Surrogate-model predictions

Q: What does ML-estimated DFT-HSE06 give for a Zn-for-Al substitution next to a Na-for-Al substitution in corundum (Al2O3) (remark: shallow levels aren't counted)?
A: The transition level ε(2-/1-) measured from the VBM is 1.68 eV.

Task: estimate the ML-DFT-HSE06 result for a S-for-O substitution next to a F-for-O substitution in baddeleyite (O2Zr) (remark: shallow levels aren't counted).
Answer: transition level ε(0/1+) measured from the VBM 4.98 eV

Q: What does ML-DFT-HSE06 give for interstitial Fe next to a P-for-O substitution in zircon-type HfO4Si (remark: shallow levels aren't counted)?
A: The transition level ε(1-/0) measured down from the CBM is 2.35 eV.

Task: estimate the surrogate DFT-HSE06 result for a Ni-for-Si substitution next to an Al-for-Si substitution in 3C-CSi in #216.
Answer: binding energy for Fermi energy at the conduction band edge (isolated defects minus complex) -0.81 eV

Q: What does surrogate DFT-HSE06 give for a Ta-for-Zn substitution next to a Mn-for-Ga substitution in monoclinic GaInO4Zn in #10 (an ordered alloy)?
A: The binding energy for neutral pair from neutral constituents (isolated defects minus complex) is 0.22 eV.

Task: estimate the ML-DFT-HSE06 result for interstitial Ni next to an Y-for-In substitution in zinc-blende InP (remark: shallow levels aren't counted).
Answer: transition level ε(1+/2+) measured from the VBM 0.29 eV

Task: estimate the ML-estimated DFT-HSE06 result for a Cl-for-O substitution next to an Al-for-Y substitution in cubic O3Y2 in #206 (remark: shallow levels aren't counted).
Answer: transition level ε(2-/1-) measured from the VBM 5.5 eV

Task: estimate the ML-predicted DFT-HSE06 result for interstitial Ni next to interstitial H in cubic O3Sc2 in #206.
Answer: binding energy for (H_i-Ni_i)⁰ from H_i¹⁻ + Ni_i¹⁺ (isolated defects minus complex) 0.82 eV

Q: What does estimated DFT-HSE06 give for a vacancy of N next to interstitial F in wurtzite GaN in P63mc?
A: The binding energy for Fermi energy at mid-gap (isolated defects minus complex) is 1.72 eV.

Task: estimate the ML-predicted DFT-HSE06 result for Cd on Be's site next to interstitial vanadium (V, which isn't a vacancy) in wurtzite BeO in P63mc (remark: shallow levels aren't counted).
Answer: transition level ε(1+/2+) measured down from the CBM 5.23 eV

Q: What does surrogate DFT-HSE06 give for Be on B's site next to Nb on B's site in h-BN in P63/mmc (remark: shallow levels aren't counted)?
A: The transition level ε(0/1+) measured from the VBM is 2.72 eV.

Q: What does estimated DFT-HSE06 give for Ag on Ti's site next to P on O's site in anatase TiO2 in I41/amd (remark: shallow levels aren't counted)?
A: The transition level ε(4-/0) measured from the VBM is 3.05 eV.

Task: estimate the surrogate DFT-HSE06 result for a Si self-interstitial next to a Si self-interstitial in diamond cubic Si in #227.
Answer: binding energy for (Si_i-Si_i)⁰ from Si_i⁰ + Si_i⁰ (isolated defects minus complex) 3.64 eV

Task: estimate the ML-predicted DFT-HSE06 result for B on Al's site next to Si on N's site in wurtzite AlN in P63mc.
Answer: binding energy for neutral pair from neutral constituents (isolated defects minus complex) 1.45 eV

Task: estimate the ML-DFT-HSE06 result for vacancy-assisted diffusion of substitutional Cu on In sites in cubic In2O3 in #206 (bixbyite, charge state -5).
Answer: migration barrier 1.83 eV

Task: estimate the surrogate DFT-HSE06 result for a Ti-for-Si substitution next to N on the O site in orthorhombic N2OSi2 in #36 (remark: shallow levels aren't counted).
Answer: acceptor ionization energy (1-/0) 2.02 eV